Values estimated by a neural network for materials that may not exist (not calculations).

silver containing dissolved iodine at 600 kelvin | ML-r²SCAN | ΔG_seg at grain boundaries: -0.63 eV
La2O2Se(0001)/BaZrN2(001) junction | ML-r2SCAN+rVV10 (remark: this method failed a lab check) | W_sep: 0.70 J m⁻²
glassy Ti17.7Hf7.4Ta7.1O67.8 | ML-r2SCAN+rVV10 (remark: a learned potential made the glass) | E: 119 GPa
ZrSiO4 in I41/amd, P on Si's site | ML-HSE (remark: further charges may be stable) | transition level ε(-1/0) measured from the VBM: 6.03 eV
film of Ir3Tc on a-SiO2 | ML-r²SCAN (remark: a learned potential made the glass; this method failed a lab check) | EWF: 4.72 eV
C4H11BrO4 in Pca21 | ML-r2SCAN+rVV10 | ΔH_f: -0.55 eV per atom
IrTe2 contact to monolayer PtSe2 | ML-r2SCAN+rVV10 with HSE06 band edges (remark: this method failed a lab check) | n-type Schottky barrier: 0.81 eV
CaI2(0001)/cubic C(100) junction | ML-r2SCAN+rVV10 (remark: this method failed a lab check) | W_sep: 0.27 J m⁻²
Pr3Mg3Co2Cu12Ni6 in #194 | ML-r²SCAN | ΔH_f: -0.14 eV per atom
CaCuY in #62, copper–yttrium anti-site defect pair, charge: 0 | ML-r²SCAN | site-exchange energy for two neighboring atoms: 2.09 eV
glassy Al34.1P4.2O61.7 | ML-r2SCAN+rVV10 (remark: a learned potential made the glass) | formation energy relative to the pure elements: -3.12 eV per atom
AcSbSe3(100) in #14 | ML-r²SCAN | E_surf: 0.25 J m⁻²
SbMnCl2(010) in #70 | ML-r2SCAN+rVV10 | ionization energy: 5.15 eV
TiVCu4Al2 in #123 | ML-r²SCAN | estimated electronic band gap: 0.00 eV
In8N7Sb in #216, diffusion of interstitial indium, ion charge: 3, path: the easiest | ML-r2SCAN+rVV10 on a learned potential's paths | migration barrier E_m: 0.78 eV
CuHfO3(21-31) in #161 | ML-r²SCAN | ionization energy: 5.69 eV
AlB2(10-11) contact on AgScO2(01-12) | ML-r2SCAN+rVV10 with HSE06 band edges (remark: this method failed a lab check) | n-type Schottky barrier: 1.01 eV
ScIn2 in Cmcm, (110) surface | ML-r²SCAN | work function φ: 4.09 eV
Zn0.1875Mg0.8125S0.5625Se0.4375/MgS heterojunction grown on Hg0.5625Zn0.4375S(110) | ML-HSE06 + spin-orbit coupling (remark: this method failed a lab check) | valence band offset E_v(Zn0.1875Mg0.8125S0.5625Se0.4375) − E_v(MgS): 0.63 eV
CsH4F5 in #88 | ML-r²SCAN | static ε_r: 5.62
Rb3Ag2GaS4(11-2) in #14, from the bulk band edges | ML-HSE | ionization energy: 4.79 eV
NpBr4F in I4/m, (001) surface | ML-r²SCAN | ionization energy: 7.32 eV
SrCuP2O7(100) in #14, from the bulk band edges | ML-HSE | ionization energy: 7.12 eV
TaRuRh2(112) in #123 | ML-r²SCAN | work function φ: 4.68 eV